Q: What does ML-r²SCAN shifted to the HSE06 gap give for TiSc3Na3Se8 (R-3m, no. 166)?
A: The long-wavelength refractive index is 2.69.

Q: What does ML-r²SCAN+rVV10 shifted to the HSE06 gap give for Ba2BiScO5 (Cmc21)?
A: The long-wavelength refractive index is 2.13.

Task: estimate the ML-r²SCAN+U shifted to the HSE06 gap result for Ca2NiTeO6 (C2/m).
Answer: long-wavelength refractive index 1.94

Q: What does ML-r²SCAN shifted to the HSE06 gap give for Ti3MnMg2O8 (P-1, no. 2)?
A: The long-wavelength refractive index is 2.18.

Task: estimate the ML-r²SCAN shifted to the HSE06 gap result for Mo2Sr3Rb2Se3O10 (P2_1/c, no. 14).
Answer: long-wavelength refractive index 2.01

Q: What does ML-r²SCAN+rVV10 shifted to the HSE06 gap give for AlNaAs (C2/m, no. 12)?
A: The long-wavelength refractive index is 2.91.

Q: What does ML-r²SCAN+rVV10 shifted to the HSE06 gap give for HgLi2TeS (P3m1, no. 156)?
A: The long-wavelength refractive index is 2.61.

Q: What does ML-r²SCAN+rVV10 shifted to the HSE06 gap give for Mg4RbK3As4 (Pnnm, no. 58)?
A: The long-wavelength refractive index is 2.54.

Q: What does ML-r²SCAN shifted to the HSE06 gap give for FrLaGeO2F4 (I-4m2)?
A: The long-wavelength refractive index is 1.63.

Q: What does ML-r²SCAN+rVV10 shifted to the HSE06 gap give for C3H10Cl2N2O4 (Cmc2_1, no. 36)?
A: The long-wavelength refractive index is 1.60.

Q: What does ML-r²SCAN+rVV10 shifted to the HSE06 gap give for TlYS3 (Ama2, no. 40)?
A: The long-wavelength refractive index is 2.54.

Q: What does ML-r²SCAN shifted to the HSE06 gap give for Mn2Cd2Te3Mo2Se5 (Cccm, no. 66)?
A: The long-wavelength refractive index is 3.22.

Task: estimate the ML-r²SCAN+U shifted to the HSE06 gap result for BaCo(InO4)(OH) (P212121).
Answer: long-wavelength refractive index 2.08

Task: estimate the ML-r²SCAN+rVV10 shifted to the HSE06 gap result for CdPbTlBr5 (P2_1/c, no. 14).
Answer: long-wavelength refractive index 2.08

Task: estimate the ML-r²SCAN shifted to the HSE06 gap result for K3Cs2AtO6 (C2/m, no. 12).
Answer: long-wavelength refractive index 1.80

Task: estimate the ML-r²SCAN+U+rVV10 shifted to the HSE06 gap result for NpVPb6F16 (Fm-3m).
Answer: long-wavelength refractive index 1.77

Q: What does ML-r²SCAN+rVV10 shifted to the HSE06 gap give for LiK3Rb4Br8 (R-3m, no. 166)?
A: The long-wavelength refractive index is 1.62.

Task: estimate the ML-r²SCAN+rVV10 shifted to the HSE06 gap result for ReCuAgCl6 (R-3, no. 148).
Answer: long-wavelength refractive index 2.31

Task: estimate the ML-r²SCAN shifted to the HSE06 gap result for Ag2CoGeS4 (Pc).
Answer: long-wavelength refractive index 2.53

Task: estimate the ML-r²SCAN+rVV10 shifted to the HSE06 gap result for ScAcRbKS4 (P2/m, no. 10).
Answer: long-wavelength refractive index 2.16

Task: estimate the ML-r²SCAN+rVV10 shifted to the HSE06 gap result for ZrSe2Br2 (C2/m, no. 12).
Answer: long-wavelength refractive index 2.46

Q: What does ML-r²SCAN+rVV10 shifted to the HSE06 gap give for PoBr4 (C2/c, no. 15)?
A: The long-wavelength refractive index is 2.41.

Task: estimate the ML-r²SCAN+rVV10 shifted to the HSE06 gap result for BC3N2 (C222_1, no. 20).
Answer: long-wavelength refractive index 2.06

Task: estimate the ML-r²SCAN shifted to the HSE06 gap result for SnGeF6 (C2/c, no. 15).
Answer: long-wavelength refractive index 1.64